{"compound": "P-6m2 WC(10-10) on Fm-3m MgSe(100)", "method": "ML-r2SCAN+rVV10", "remark": "this method failed a lab check", "work of separation [J/m²]": 0.80}
{"compound": "R-3 Y6WO12(10-11) on F-43m GaN(110)", "method": "ML-r2SCAN+rVV10", "remark": "this method failed a lab check", "work of separation [J/m²]": 1.68}
{"compound": "NbB (010)/rhombohedral Al2O3 (01-12) junction, coincidence cell 2", "method": "ML-r2SCAN+rVV10", "remark": "this method failed a lab check", "work of separation [J/m²]": 2.04}
{"compound": "I-42d CuInSe2(110) on R-3c TeO3(01-12)", "method": "ML-r2SCAN+rVV10", "remark": "this method failed a lab check", "work of separation [J/m²]": 1.63}
{"compound": "Fm-3m Au(111) on Pm-3m HoRh(111)", "method": "ML-r2SCAN+rVV10", "remark": "this method failed a lab check", "work of separation [J/m²]": 3.13}
{"compound": "R-3m LiPb(11-20) on P42/mnm MgF2(110)", "method": "ML-r2SCAN+rVV10", "remark": "this method failed a lab check", "work of separation [J/m²]": 0.56}
{"compound": "Y4C5 (100)/cubic LaAlO3 (110) junction", "method": "ML-r2SCAN+rVV10", "remark": "this method failed a lab check", "work of separation [J/m²]": 1.48}
{"compound": "Zn (0001)/CaZn2P2 (0001) junction", "method": "ML-r2SCAN+rVV10", "remark": "this method failed a lab check", "work of separation [J/m²]": 0.85}